ML estimates for materials that may not exist (not first-principles results).

ML-DFT-r2SCAN run on Ba2GeO4 [#14] finished: bulk modulus = 73 GPa
ML-DFT-r2SCAN run on Mn2Co3Si5Te10 [#84] finished: bulk modulus = 35.9 GPa
ML-DFT-r2SCAN run on W7Rh2Al [#123] finished: bulk modulus = 288 GPa
ML-DFT-r2SCAN run on Ca3In [#62] finished: bulk modulus = 24.4 GPa